ML-r2SCAN meta-GGA predicts that Sr₄Pr₄Br₃ClO₁₂ [No. 14] has a highest polar longitudinal frequency of 664 cm-1.